{"compound": "rhombohedral PdBi2Se5", "space_group": "R-3m, rhombohedral", "method": "ML-HSEsol", "estimated band gap [eV]": 0.00}
{"compound": "monoclinic Ta7Se2S", "space_group": "Cm, monoclinic", "method": "ML-r2SCAN", "plasma frequency [eV]": 2.43}